According to ML-HSE, Be₃ZnO₄ (beryllium zinc oxide) (P4/mmm, tetragonal) has an electronic permittivity of 3.28.

At the ML-HSE06 + SOC level, Hg0.5Cd0.5S/Cd0.5Mg0.5S on Hg0.5Cd0.5S(001) (remark: this method failed a lab check) shows a hole barrier from the first layer into the second of 0.63 eV.

At the ML-r²SCAN+rVV10 level, ZrNCl monolayer/Ag(110) shows a unrelaxed work of separation of 0.47 J/m².

According to ML-r²SCAN+rVV10, the ScS(100)/MgSiN₂(100) interface (remark: this method failed a lab check) has a work of separation of 1.42 J/m².

According to ML-r²SCAN, Mg7Ga (Fm-3m) has a bulk modulus of 42.5 GPa.

At the ML-r²SCANh level, KBiNb₄S₄F₁₆ (Pnn2, orthorhombic) shows an electronic permittivity of 2.80.

According to ML-r²SCAN, the (120) surface of Ge4Se5 (I4/m) has a surface energy of 0.14 J/m².

At the ML-HSE level, Ti₆IBr₂Cl₁₅ (Amm2, orthorhombic) shows a predicted band gap of 2.29 eV.